Approximate values from a learned model for possibly hypothetical materials (not calculations)

With ML-r²SCAN, we obtain for the tantalum–zirconium anti-site defect pair in TaZr3C4 in Pm-3m, no. 221 (charge: 0) an energy to exchange two nearby atoms of -0.1 eV.